Predictions of a model fitted to DFT for materials that may not exist (not simulated directly).

When Sr2NpMoO6 (P21/c) is calculated with ML-DFT-r2SCAN, the static dielectric constant is 19.